Estimated by a model fitted to DFT

With estimated HSE06, we obtain for W on In's site next to interstitial Cr in bixbyite In2O3 (space group Ia-3) (remark: shallow levels aren't counted) an ε(3+/5+) − E_v of 1.18 eV.
With ML-HSE06, we obtain for N on B's site next to Zr on B's site in BN (space group F-43m) (remark: shallow levels aren't counted) an ε(3-/2-) − E_v of 5.75 eV.
Calculations on Lu on Hf's site next to Mg on Hf's site in monoclinic HfO2 (space group P21/c) with ML-estimated HSE06 (remark: shallow levels aren't counted) yield an ε(3-/-) − E_v of 1.68 eV.
Calculations on Nb on W's site next to Zr on W's site in 2H-WSe2 (space group P63/mmc) with ML-predicted HSE06 (remark: shallow levels aren't counted) yield an ε(2-/-) − E_v of 0.61 eV.
Calculations on As on Sn's site next to Ca on Sn's site in rutile SnO2 (space group P42/mnm) with estimated HSE06 (remark: shallow levels aren't counted) yield an ε(-/0) − E_v of 0.98 eV.
With ML-estimated HSE06, we obtain for Be at a substitutional site neighboring O at an interstitial site (Be(Si)–O(i)) in diamond cubic silicon (space group #227) (remark: shallow levels aren't counted) an ε(-/0) − E_v of 0.19 eV.
With surrogate HSE06, we obtain for substitutional Ta on the Si site neighboring the Si self-interstitial (Ta(Si)–Si(i)) in orthorhombic disilicon dinitride oxide (space group #36) (remark: shallow levels aren't counted) an ε(-/+) − E_v of 3.88 eV.
Calculations on substitutional B on the La site neighboring substitutional Ge on the La site (B(La)–Ge(La)) in hexagonal lanthanum oxide (space group #164) with estimated HSE06 (remark: shallow levels aren't counted) yield an ε(+/2+) − E_v of 0.78 eV.
Calculations on a missing C atom neighboring F at an interstitial site (v(C)–F(i)) in 4H-silicon carbide with estimated HSE06 (remark: shallow levels aren't counted) yield an ε(0/+) − E_v of 1.92 eV.
With ML-predicted HSE06, we obtain for substitutional Be on the Ti site neighboring Mn at an interstitial site (Be(Ti)–Mn(i)) in rutile titanium dioxide (space group #136) (remark: shallow levels aren't counted) an ε(+/2+) − E_v of 1.46 eV.
Calculations on substitutional C on the O site neighboring the Zn self-interstitial (C(O)–Zn(i)) in wurtzite zinc oxide with ML-HSE06 (remark: shallow levels aren't counted) yield an ε(0/+) − E_v of 2.4 eV.
Calculations on substitutional Be on the Ga site neighboring Cl at an interstitial site (Be(Ga)–Cl(i)) in zinc-blende gallium arsenide (space group #216) with estimated HSE06 (remark: shallow levels aren't counted) yield an ε(-/0) − E_v of 1.09 eV.
With surrogate HSE06, we obtain for substitutional Ge on the Al site neighboring a missing As atom (Ge(Al)–v(As)) in zinc-blende aluminum arsenide (space group #216) (remark: shallow levels aren't counted) an ε(-/0) − E_v of 1.73 eV.
With ML-estimated HSE06, we obtain for substitutional Te on the O site neighboring Na at an interstitial site (Te(O)–Na(i)) in monoclinic zirconia (remark: shallow levels aren't counted) an ε(5+/7+) − E_v of 0.51 eV.
Calculations on Fe on C's site next to interstitial H in C (space group Fd-3m) with estimated HSE06 (remark: shallow levels aren't counted) yield an ε(-/0) − E_v of 3.82 eV.
With ML-HSE06, we obtain for substitutional As on the N site neighboring substitutional Ca on the Al site (As(N)–Ca(Al)) in w-aluminum nitride (remark: shallow levels aren't counted) an ε(4+/5+) − E_v of 0.04 eV.
With estimated HSE06, we obtain for Au at a substitutional site neighboring P at a substitutional site (Au(Ge)–P(Ge)) in α-germanium (remark: shallow levels aren't counted) an ε(-/0) − E_v of 0.44 eV.
Calculations on substitutional K on the Ga site neighboring substitutional P on the N site (K(Ga)–P(N)) in wurtzite gallium nitride (space group #186) with surrogate HSE06 (remark: shallow levels aren't counted) yield an ε(0/2+) − E_v of 0.79 eV.
Calculations on Mn on Si's site next to interstitial H in HfSiO4 (space group I41/amd) with surrogate HSE06 (remark: shallow levels aren't counted) yield an ε(4-/3-) − E_v of 6.97 eV.
Calculations on substitutional Cl on the O site neighboring substitutional Te on the O site (Cl(O)–Te(O)) in alpha-alumina (space group #167) with ML-HSE06 (remark: shallow levels aren't counted) yield an ε(-/+) − E_v of 7.57 eV.
Calculations on S on Te's site next to Si on Zn's site in ZnTe (space group F-43m) with surrogate HSE06 (remark: shallow levels aren't counted) yield an ε(2-/0) − E_v of 2.2 eV.
Calculations on antisite Hf on the Zr sublattice neighboring antisite O on the Zr sublattice (Hf(Zr)–O(Zr)) in monoclinic ordered Hf0.5Zr0.5O2 (space group #7) (alloy with ordered site occupancy) with estimated HSE06 (remark: shallow levels aren't counted) yield an ε(0/+) − E_v of 1.39 eV.
Calculations on substitutional F on the O site neighboring substitutional Sr on the Si site (F(O)–Sr(Si)) in low quartz (silica) with estimated HSE06 (remark: shallow levels aren't counted) yield an ε(+/2+) − E_v of 0.48 eV.
With estimated HSE06, we obtain for substitutional Ga on the N site neighboring substitutional O on the N site (Ga(N)–O(N)) in β-silicon nitride (space group #176) (remark: shallow levels aren't counted) an ε(3-/2-) − E_v of 5.14 eV.